Estimated by a model fitted to DFT

According to surrogate r²SCAN+rVV10, the PdTe(0001)/Ni3Ge(100) interface has a work of separation of 3.3 J/m². At the surrogate r²SCAN+rVV10 level, Pt-terminated PtCoO2(0001) with a W(110) overlayer (remark: this method has passed no lab check, and failed one on pairs that react) shows a work of separation of 6.9 J/m². At the surrogate r²SCAN+rVV10 level, the CaGa4O7(100)/monoclinic Al2O3(100) interface shows a work of separation of 1.5 J/m². According to surrogate r²SCAN+rVV10, the Zr2Si(101)/SrMg2As2(10-11) interface (remark: this method failed a lab check: work of separation) has a work of separation of 1.5 J/m². At the surrogate r²SCAN+rVV10 level, the TiRu(100)/FeAs2(101) interface (remark: this method failed a lab check: work of separation) shows a work of separation of 4 J/m². According to surrogate r²SCAN+rVV10, F-43m BP(111)B on P63/mmc MoTe2(0001) has a work of separation of 0.4 J/m². At the surrogate r²SCAN+rVV10 level, the Mo(110)/TlInSe2(211) interface (remark: this method failed a lab check: work of separation) shows a work of separation of 2.5 J/m². At the surrogate r²SCAN+rVV10 level, P-6m2 TaN(10-11) on P-3m1 Ta2C(10-10) shows a work of separation of 4.8 J/m².